Surrogate-model predictions

At the ML-estimated HSE06 level, Be in place of one Al atom beside B on the Al site in alpha-Al2O3 [R-3c] shows a stabilization energy of the pair in B_Al(0) + Be_Al(0) → B_Al–Be_Al(0) of 0.67 eV.

At the ML-estimated HSE06 level, Mn atom at an interstitial site in charge state 0 in Si2N2O [Cmc21] (orthorhombic) shows an activation energy for migration of 0.44 eV.